Machine-learning estimates, not calculations

GaN [P63mc], H migration by the interstitial mechanism, wurtzite, charge -1; surrogate DFT (r2SCAN); migration barrier: 1.57 eV
diamond-cubic Ge [Fd-3m], Nb hopping between interstitial positions, q = +1; surrogate DFT (r2SCAN); migration barrier: 1.35 eV
diamond-cubic Si [Fd-3m], Ni hopping between interstitial positions, q = +2; estimated DFT (r2SCAN); migration barrier: 0.56 eV
bulk 2H-MoS2 [P63/mmc], Ga hopping between interstitial positions, q = -1; surrogate DFT (r2SCAN); migration barrier: 1.22 eV
zircon-type ZrSiO4 [I41/amd], Lu hopping between interstitial positions, q = +3; estimated DFT (r2SCAN); migration barrier: 0.85 eV
rutile SnO2 [P42/mnm], C hopping between interstitial positions, q = 0; ML-estimated DFT (r2SCAN); migration barrier: 1.61 eV
zinc-blende ZnSe [F-43m], Co hopping between interstitial positions, q = +2; ML-DFT (r2SCAN); migration barrier: 0.42 eV
4H-SiC [P63mc], migration of the Cl_C–Vac_C pair, q = -1; ML-estimated hybrid DFT (HSE06); migration barrier: 3.78 eV
rhombohedral TaLiO3 [R3c], Pd hopping between interstitial positions, q = +2; estimated hybrid DFT (HSE06); migration barrier: 1.8 eV
hexagonal BN [P63/mmc], Al hopping between interstitial positions, q = -1; ML-estimated hybrid DFT (HSE06); migration barrier: 0.48 eV
zinc-blende AlAs [F-43m], Br hopping between interstitial positions, q = +3; ML-predicted DFT (r2SCAN); migration barrier: 1.74 eV
orthorhombic Si2N2O [Cmc21], Ru hopping between interstitial positions, q = 0; estimated DFT (r2SCAN); migration barrier: 0.7 eV
hexagonal La2O3 [P-3m1], Bi hopping between interstitial positions, q = +1; ML-predicted hybrid DFT (HSE06); migration barrier: 0.78 eV
zinc-blende GaSb [F-43m], migration of the Ca_Ga–Vac_Ga pair, q = -4; surrogate DFT (r2SCAN); migration barrier: 2.11 eV
zinc-blende CdTe [F-43m], Co hopping between interstitial positions, q = 0; ML-estimated DFT (r2SCAN); migration barrier: 0.43 eV
zinc-blende ZnS [F-43m], migration of the Mo_Zn–Vac_Zn pair, q = -3; ML-estimated DFT (r2SCAN); migration barrier: 1.63 eV
NiSi2 [Fm-3m], La migration by the vacancy mechanism, fluorite-type, on Si's site, paired with a vacancy of Si; estimated DFT (r2SCAN); migration barrier: 2.2 eV
rutile TiO2 [P42/mnm], Mo hopping between interstitial positions, q = +3; ML-DFT (r2SCAN); migration barrier: 1.84 eV
zircon-type HfSiO4 [I41/amd], As hopping between interstitial positions, q = +5; surrogate DFT (r2SCAN); migration barrier: 1.4 eV